Estimated by a model fitted to DFT

Calculations on interstitial Cu next to interstitial N in monoclinic HfO2 [P21/c] with ML-estimated DFT-HSE06 yield a pairing energy (Cuᵢ• + Nᵢ′′′ → (Cuᵢ-Nᵢ)′′, positive = bound) of 1.44 eV.
Calculations on the phosphorus-nickel pair (P(N)–Niᵢ) in alpha-GaN with ML-predicted DFT-HSE06 yield a pairing energy (P(N)× + Niᵢ•• → (P(N)-Niᵢ)••, positive = bound) of 0.34 eV.